Surrogate-model predictions for real and hypothetical materials (not simulated directly)

At the ML-r2SCAN+rVV10 level, ML MoS₂/HfSiS shows a unrelaxed work of separation of 0.30 J/m².
At the ML-r2SCAN on a learned potential's paths level, Vac_Nd migration in YNdO₃ in P6₃cm (ion charge: 3, path: the easiest) shows a migration barrier of 2.69 eV.
At the ML-DFT-r2SCAN level, Cu₈Be₁₃Mg₂CeCa₂ in F-43m shows a phonon-limited resistivity at 300 K of 31.4 μΩ cm.
At the ML-r2SCAN and HSE06 level, Be4Al8SnGe3O24 in Pnma shows an electronic permittivity of 3.10.
At the ML-DFT-HSE06 level, Li2CaZrO4 in Pmn21 shows a predicted band gap of 6.09 eV.
According to ML-HSE06 + spin-orbit coupling, In₀.₆₈₇₅Ga₀.₃₁₂₅As₀.₈₇₅P₀.₁₂₅/In₀.₈₇₅Ga₀.₁₂₅As₀.₆₈₇₅P₀.₃₁₂₅ (substrate: InP(001)) (remark: this method failed a lab check) has an electron barrier from the first layer into the second of 0.03 eV.
At the ML-r2SCAN+rVV10 level, barium tantalum yttrium oxide glass (Ba₀.₇₄Ta₀.₁₃Y₀.₁₃O₁.₂₆) (remark: a learned potential made the glass) shows a Young's modulus of 46.0 GPa.
At the ML-r2SCAN with hybrid band edges level, a-MgSiO₃ on a GaN substrate (remark: a learned potential made the glass; this method failed a lab check) shows an electron barrier of 3.03 eV.
According to ML-r2SCAN on a learned potential's paths, N migration by the vacancy mechanism in Co3N in P6322 (path: the easiest) has a migration barrier of 1.60 eV.
At the ML-r2SCAN+U level, V₂As₃O₁₂ in P-1 shows a mean electron effective mass of 9.1 m_e.
According to ML-DFT-PBEsol, the (111) face of Cr₂NiAg₂Se₆ in C2/m has a surface energy of 0.44 J/m2.
At the ML-r2SCAN+rVV10 level, Bi₃ZnBa₆TeAs₈ in Cmce shows a formation energy of -0.98 eV/atom.